Properties predicted by machine learning for possibly hypothetical materials:

Calculations on monolayer SnSe2 on Bi(01-12) with ML-r²SCAN+rVV10 yield an unrelaxed work of adhesion of 0.41 J/m2.